crystal	space group	theory	remark	result
junction between La₀.₅Y₀.₅Al₀.₂₅Sc₀.₇₅O₃ and KTa₀.₇₅Nb₀.₂₅O₃, coherently strained to (001)-oriented NdGaO₃	-	an ML model of a dielectric-dependent hybrid + spin-orbit coupling	this method failed a lab check	CBO (KTa₀.₇₅Nb₀.₂₅O₃ − La₀.₅Y₀.₅Al₀.₂₅Sc₀.₇₅O₃) -3.10 eV
Sr₂Ru₁₅O₃₂	R3̄, No. 148	ML-r2SCAN, from the Fermi surface	-	mean plasma energy ħω_p 0.88 eV
β-Al0.25In0.25Ga1.5O3/β-Al1.25Ga0.75O3 on β-Ga2O3(−201)	-	an ML model of a dielectric-dependent hybrid + spin-orbit coupling	this method failed a lab check	CBO (β-Al₁.₂₅Ga₀.₇₅O₃ − β-Al₀.₂₅In₀.₂₅Ga₁.₅O₃) 0.90 eV
solid solution of technetium in copper at a temperature of 400 K	-	ML-r²SCAN	-	GB segregation free energy -0.31 eV
a-Si₂₈.₉B₇.₇O₅₁.₃N₁₂	-	ML-r2SCAN+rVV10	a learned potential made the glass	mass density 2.27 g/cc
Sr₂Zn₈Fe₃Ru₄O₂₅	P2₁/c, No. 14	ML-r2SCAN+U	-	predicted electronic band gap 0.44 eV
Sc₂MoN₄	Cmcm, No. 63	ML-HSE06	-	predicted electronic band gap 0.95 eV
NiAs on 6H-SiC(0001)	-	ML-r²SCAN	-	interface energy per unit area 1.51 J/m²